Estimates for ideal, clean interfaces

formula & functional & remark & work of separation [J/m²] \\
\hline
orthorhombic CuTe(001) deposited on cubic AlP(111)A & ML-predicted r2SCAN+rVV10 & this method failed a lab check: work of separation & 0.4 \\
body-centered cubic Nb(110) deposited on cubic VH2(110) & ML-predicted r2SCAN+rVV10 & - & 3.7 \\
orthorhombic NiSi(011) deposited on calcium ferrite-type SrIn2O4(101) & ML-predicted r2SCAN+rVV10 & this method failed a lab check: work of separation & 1.9 \\
orthorhombic Ru4Si3(001) deposited on rhombohedral RbErS2(0001) & ML-predicted r2SCAN+rVV10 & this method failed a lab check: work of separation & 0.4 \\
Fm-3m Al(111) on Pm-3m SrMg(110) & ML-predicted r2SCAN+rVV10 & - & 1.5 \\
Im-3m Mo(100) on P-6m2 MoP(10-11) & ML-predicted r2SCAN+rVV10 & - & 4.8 \\
monoclinic As2Te3(001) deposited on cubic AlP(110) & ML-predicted r2SCAN+rVV10 & - & 0.4 \\
cubic LuNiSb(110) deposited on orthorhombic GdScO3(100) & ML-predicted r2SCAN+rVV10 & - & 1.4 \\
cubic Nb3Pt(110) deposited on K2NiF4-type Ba2ZrS4(001) & ML-predicted r2SCAN+rVV10 & this method failed a lab check: work of separation & 1.6 \\
hexagonal Re(10-11) deposited on hexagonal La(0001) & ML-predicted r2SCAN+rVV10 & - & 3.4 \\
tetragonal GeO2(110) deposited on orthorhombic KO(110) & ML-predicted r2SCAN+rVV10 & - & 1.3 \\
pyrite-type PdAs2(111) deposited on cubic NiAl(111) & ML-predicted r2SCAN+rVV10 & - & 3.2 \\
Sr(111) on SrF2(110) (fluorite structure) & ML-predicted r2SCAN+rVV10 & this method failed a lab check: a work of adhesion's change between two substrates & 0.5 \\
Al-terminated 211 MAX-structured V2AlC(0001) with a Pd(001) overlayer & ML-predicted r2SCAN+rVV10 & this method has passed no lab check, and failed one on pairs that react & 4.9 \\
thortveitite-structured Sc2Si2O7(110) with a Pt3Sn(111) overlayer & ML-predicted r2SCAN+rVV10 & this method failed a lab check: a work of adhesion's change between two substrates & 0.7 \\
tetragonal FeNi(001) deposited on trigonal CaMg2Bi2(10-11) & ML-predicted r2SCAN+rVV10 & this method failed a lab check: work of separation & 1.1 \\